Rough figures, taken from calculations and perturbed at random

* Al2O3 (space group C2/m), F on O moving with a neighbouring V_O with charge +3, θ-phase: approximate r2SCAN (remark: The guest and the vacancy have formal charges of one sign, so they may repel, and be kept together only by the definition) long-range migration barrier (along [0 1 0]) 2.01 eV
* HfO2 (space group Pca21), migration of interstitial Ag, polar orthorhombic, charge 0, unpaired electrons: 1: approximate HSE06 long-range migration barrier (along [0 0 1]) 1.43 eV
* rhombohedral YOF, interstitially diffusing Pt [+2]: approximate r2SCAN (remark: In r2SCAN the search met a form with two or more host atoms on other elements' sites, 2.5 eV under the path's top; The r2SCAN search in 96 sites also met a path whose top is at only about 2.0 eV) energy barrier for diffusion (excluding formation) (within the (0 0 1) plane) 2.4 eV
* Si (space group Fd-3m), C_int in the 0 charge state, diamond-cubic: approximate HSE06 migration energy (in all three dimensions) 0.54 eV
* ZnO (space group P63mc), vacancy-mediated copper diffusion, wurtzite, on Zn's site, paired with a vacancy of Zn, charge -2, unpaired electrons: 1: approximate r2SCAN migration energy (within the (0 0 1) plane) 1.12 eV
* SiGe, ordered as zinc blende (the real alloy is random), H(i) [-1]: approximate r2SCAN migration barrier (in all three dimensions) 1.09 eV
* GaP, -1 state of Br on interstitial sites, zinc-blende: approximate HSE06 (remark: The lowest form's or the saddle's largest moves, in the smaller cell and then in HSE06, add up to over 0.8 Å, so HSE06's value is less sure) activation energy for migration (in all three dimensions) 1.02 eV
* ZrO2 (space group P21/c), +1 state of In interstitial, monoclinic: approximate r2SCAN migration barrier (within the (1 0 0) plane) 2.46 eV
* La2O3 (space group P-3m1), Zr on La moving with a neighbouring V_La in charge state -2, hexagonal: approximate r2SCAN long-range migration barrier (within the (0 0 1) plane) 1.2 eV
* WS2 (space group P63/mmc), interstitial As diffusion, bulk 2H, charge +1, unpaired electrons: 2: approximate HSE06 (remark: r2SCAN's barrier changed by -0.22 eV from the smaller supercell to the larger, so it may not be converged in the cell's size) diffusion barrier (within the (0 0 1) plane) 0.04 eV
* CaF2 (space group Fm-3m), migration of interstitial Ag, fluorite-type, charge 0, unpaired electrons: 1: approximate r2SCAN migration barrier (in all three dimensions) 1.01 eV
* zinc-blende ZnS, +2 state of the Hf interstitial: approximate r2SCAN hopping barrier for long-range diffusion (in all three dimensions) 1.29 eV
* TiO2 (space group P42/mnm), +2 state of Ni atom at an interstitial site, rutile, unpaired electrons: 2: approximate r2SCAN (remark: By the program's test, r2SCAN's top is a crossing of two electronic states, and not a smooth saddle) kinetic barrier to long-range diffusion (along [0 0 1]) 1.39 eV
* SiC, Ge(i), q = +2, 4H: approximate HSE06 migration enthalpy (within the (0 0 1) plane) 1.42 eV
* SnO2 (space group P42/mnm), Nb migration by the vacancy mechanism, rutile, on Sn's site, paired with a vacancy of Sn, charge -3: approximate r2SCAN migration energy (along [0 0 1]) 3.66 eV
* zircon, ZrSiO4, Cl_O + V_O complex in the +1 charge state: approximate r2SCAN (remark: At the highest saddle the closed shell isn't the lowest electronic state) migration barrier (in all three dimensions) 4.62 eV
* Ge, interstitial K in charge state +1, diamond-cubic: approximate r2SCAN long-range migration barrier (in all three dimensions) 1.38 eV
* TiN, Zn_Ti + V_Ti complex, rock-salt: approximate r2SCAN kinetic barrier to long-range diffusion (in all three dimensions) 3.1 eV
* Ga2O3 (space group C2/m), Au migration by the interstitial mechanism, β-phase, charge +1: approximate r2SCAN energy barrier for diffusion (excluding formation) (along [0 1 0]) 0.96 eV
* BeO (space group P63mc), mobile interstitial Au in the +1 charge state, wurtzite: approximate HSE06 migration barrier (within the (0 0 1) plane) 0.89 eV
* crystalline InGaZnO4, with Ga and Zn ordered in rows, Mn on interstitial sites in charge state +2, unpaired electrons: 5: approximate r2SCAN (remark: In r2SCAN a form with the displaced host atom further from the guest, or the host further rearranged, lies up to 0.4 eV below the lowest compact form) migration enthalpy (along [0 1 0]) 0.97 eV
* AlN (space group P63mc), Si_int [+4], wurtzite: approximate HSE06 (remark: r2SCAN's barrier changed by +0.40 eV from the smaller supercell to the larger, so it may not be converged in the cell's size) migration barrier (within the (0 0 1) plane) 3.03 eV
* InP (space group F-43m), vacancy-mediated Se diffusion, zinc-blende, on P's site, paired with a vacancy of P, charge 0: approximate r2SCAN diffusion barrier (in all three dimensions) 1.85 eV
* zinc-blende AlAs, interstitial Zn atom, q = +2: approximate r2SCAN migration enthalpy (in all three dimensions) 0.98 eV
* BN, diffusing Si interstitials in the +2 charge state, zinc-blende: approximate r2SCAN diffusion barrier (in all three dimensions) 4.31 eV